Estimates for ideal, clean interfaces

formula  method  remark  work of separation [J m-2]
interface between Sn(100) and Ni₂Si(101)  surrogate r2SCAN+rVV10  this method has passed no lab check, and failed one on pairs that react  2.04
orthorhombic P(010)/trigonal CaMg₂As₂(0001) stack  surrogate r2SCAN+rVV10  -  0.59
cubic MgPd(110)/hexagonal NbB₂(10-11) stack  surrogate r2SCAN+rVV10  -  2.62
palmierite-type Sr₃V₂O₈(0001)/rhombohedral CaPtF₆(01-12) stack  surrogate r2SCAN+rVV10  -  0.43
kagome CoSn(20-21)/tetragonal FeNi(001) stack  surrogate r2SCAN+rVV10  -  3.46
interface between Re(0001) and PtSi(011)  surrogate r2SCAN+rVV10  this method has passed no lab check, and failed one on pairs that react  3.4
Pm-3m RbAu(110) on P-3m1 La2O2S(0001)  surrogate r2SCAN+rVV10  -  0.45
fcc Ag(111)/cubic RbI(110) stack  surrogate r2SCAN+rVV10  this method failed a lab check: work of separation  0.39
cubic TiN(100)/B2 VTc(111) stack  surrogate r2SCAN+rVV10  -  3
fcc Pt(100)/tetragonal Nb₅Si₃(100) stack  surrogate r2SCAN+rVV10  -  5.68
interface between Cr(110) and MgB₂(10−11)  surrogate r2SCAN+rVV10  this method has passed no lab check, and failed one on pairs that react  4.04
orthorhombic Ag₃AsS₄(010)/cubic SnTe(111) stack  surrogate r2SCAN+rVV10  -  0.36
tetragonal InBi(001)/hexagonal MgB₂(10-11) stack  surrogate r2SCAN+rVV10  -  0.81
interface between Al(001) and tetragonal zirconia-structured HfO₂(001)  surrogate r2SCAN+rVV10  this method failed a lab check: a work of adhesion's change between two substrates  1.13
Fd-3m YNi2(100) on Fm-3m Ar(100)  surrogate r2SCAN+rVV10  this method failed a lab check: work of separation  0.18
trigonal BaZnO₂(01-12)/perovskite KMgH₃(110) stack  surrogate r2SCAN+rVV10  -  1.63